# Surrogate-model predictions for known or invented materials (not simulated directly)

At the ML-r2SCAN with HSE06 band edges level, Ti on Nb's site in LaNbO4 (space group C2/c) (in the growth that favours it most) (remark: further charges may be stable) shows an E_form (E_F at midgap) of -0.43 eV.
According to ML-r2SCAN, the holmium iron carbide Ho2FeC4 (space group Ibam, No. 72) (remark: without LO-TO splitting) has an ω_max(Γ) of 1448 cm-1.
At the ML-r2SCAN level, Y5ScIn6 intermetallic (space group Immm, No. 71) shows a bulk resistivity at room temperature of 33.4 μΩ·cm.
At the ML-r2SCAN level, Ti3CP (space group Cmcm, No. 63) shows a formation energy of -1.13 eV/atom.
At the ML-r2SCAN+rVV10 level, amorphous indium tungsten zirconium oxide (W/(In+W+Zr) = 0.17, Zr/(In+W+Zr) = 0.06) (remark: a learned potential made the glass) shows an E of 95 GPa.
At the ML-HSE06+SOC level, the Al0.5625Ga0.4375As0.4375Sb0.5625/InxGa1−xAs (x = 0.4375) heterojunction grown on Al0.5Ga0.5As(001) (remark: this method failed a lab check) shows a conduction band offset E_c(In0.4375Ga0.5625As) − E_c(Al0.5625Ga0.4375As0.4375Sb0.5625) of -0.58 eV.
According to ML-r2SCAN+rVV10, Sb(0001) on ZnO(10−10) (wurtzite structure) (remark: this method failed a lab check) has an ideal work of separation of 0.58 J m-2.
At the ML model of a dielectric-dependent hybrid+SOC level, β-Al0.5Ga1.5O3/β-Al1.25In0.25Ga0.5O3 on β-Al0.25In0.25Ga1.5O3(010) (remark: this method failed a lab check) shows a valence band offset E_v(β-Al0.5Ga1.5O3) − E_v(β-Al1.25In0.25Ga0.5O3) of 0.23 eV.
At the ML-r2SCAN level, the (311) cubic Laves phase Rh2Y surface shows an O adsorption energy (r2SCAN) of -2.08 eV.
At the ML-r2SCAN with HSE06 band edges level, a Ga-on-Se substitution in iron(III) selenide (space group Pbcn, No. 60) (in the growth that favours it most) (remark: further charges may be stable) shows an E_form (E_F at midgap) of 2.20 eV.
According to ML-r2SCAN, the (041) surface plane of yttrium gold telluride Y5Au2Te2 (space group Cmce, No. 64) has a work function of 3.15 eV.
According to ML-RPBE, the (213) surface plane of MnCu5Ga2 intermetallic (space group I4/mmm, No. 139) has an E_ads(O) from RPBE of 0.10 eV.
At the ML-r2SCAN on a learned potential's paths level, Si interstitial migration in terbium iridium silicide TbIrSi3 (space group I4mm, No. 107) (path: the easiest) shows a barrier height for migration of 0.39 eV.
At the ML-r2SCAN with HSE06's shift level, amorphous tantalum phosphorus boron oxide (P/(Ta+P+B) = 0.22, B/(Ta+P+B) = 0.12) (remark: a learned potential made the glass; this method failed a lab check) shows an estimated E_g (Tauc) of 4.77 eV.
At the ML-r2SCAN+rVV10 with HSE06 band edges level, Ir(100) on top of trigonal Si3N4(10-10) (remark: this method failed a lab check) shows a Φ_Bn of 4.31 eV.
At the ML-HSE06 level, the (100) surface plane of radium ruthenium oxide Ra4Ru2O9 (space group P21/c, No. 14) (from the bulk band edges) shows an IP of 3.61 eV.
According to ML-r2SCAN, the praseodymium ruthenium antimonide PrRu4Sb12 (space group Im-3, No. 204) has a shear elastic modulus of 57 GPa.
According to ML-r2SCAN+rVV10, Ce(001) on TiSi2(111) (C54 structure) (remark: this method failed a lab check) has an ideal work of separation of 2.90 J m-2.
At the ML-r2SCAN level, a neutral missing Ni atom in nickel selenide Ni15Se19 (space group P63/m, No. 176) (Ni-rich) shows a ΔE_f of 0.59 eV.
According to ML-r2SCAN, the (116) surface plane of HfPd2 intermetallic (space group I41/amd, No. 141) has a work function of 4.21 eV.
According to ML-r2SCAN, a crystalline NbWC2 electrode on a-Al2O3 (remark: a learned potential made the glass; this method failed a lab check) has an effective workfunction Φ_eff of 4.07 eV.
At the ML-r2SCAN level, the rubidium erbium gold selenide RbEr2Au3Se5 (space group Cmcm, No. 63) shows a conduction-band effective mass of 0.32 m_0.
According to ML-r2SCAN+rVV10, the (100) SiMgPdSb surface (space group F-43m, No. 216) has an E_surf of 0.58 J m-2.
According to ML-r2SCAN with HSE06 band edges, interstitial Co in monoclinic strontium metaniobate (in the growth that favours it most) (remark: further charges may be stable) has an E_form (E_F at midgap) of -1.14 eV.
At the ML-r2SCAN level, amorphous SiO2/HfO2 with an oxide layer of 75% Ce and 25% Ga (remark: a learned potential made the glass; this method failed a lab check; the HfO2 is largely crystalline) shows a threshold voltage shift of -0.407 V.
At the ML-r2SCAN+rVV10 level, Pnma NiGe(101) on Fm-3m ZrS(100) (remark: this method failed a lab check) shows an ideal work of separation of 1.87 J m-2.
According to ML-r2SCAN+rVV10, MnZn6Cd2Te9 (space group Cc) has a conduction-band effective mass of 0.154 m_0.
At the ML-HSE06+SOC level, the In0.4375Al0.5625As0.5625Sb0.4375/Al0.75Ga0.25As0.25Sb0.75 heterojunction grown on InAs(001) (remark: this method failed a lab check) shows a conduction band offset E_c(Al0.75Ga0.25As0.25Sb0.75) − E_c(In0.4375Al0.5625As0.5625Sb0.4375) of 0.38 eV.
At the ML-r2SCAN level, Y4CuAu2Ga intermetallic (space group R-3m, No. 166) shows a plasma frequency of 3.96 eV.
According to ML-r2SCAN, the nickel boride Ni5B3 (space group I4/mcm, No. 140) has an orientation-averaged linear expansion coefficient α(300 K) of 9.8 ppm/°C.
According to an ML model of a dielectric-dependent hybrid+SOC, β-AlScO3/β-Al0.75In0.25GaO3 on β-Al0.75Ga1.25O3(001) (remark: this method failed a lab check) has a valence band offset E_v(β-AlScO3) − E_v(β-Al0.75In0.25GaO3) of -0.11 eV.
According to ML-r2SCAN+rVV10 with HSE06 band edges, layered boron nitride-structured BN(0001) with a Sn(100) overlayer has a Φ_Bn of 2.94 eV.